# Predictions of a model fitted to DFT

Ba4RhPt in P21/c by ML-r²SCAN → elastic constant (C12) 15 GPa
ScFe₂Al₂ in P4/m by ML-r²SCAN → elastic constant (C12) 67 GPa